Estimates for ideal, clean interfaces

| Compound | Theory | Remark | Work of interfacial separation per unit area [J/m2] |
|---|---|---|---|
| W-terminated W₂B(001) (CuAl2 structure)–CoAl(110) interface | ML-predicted r2SCAN+rVV10 | this method has passed no lab check, and failed one on pairs that react | 5.1 |